# Learned estimates of DFT results (not calculations)

ML-r2SCAN+rVV10 gives cubic HoTe(100) on SiC(110) (F-43m) (remark: this method failed a lab check) an interface separation energy of 2.0 J m-2.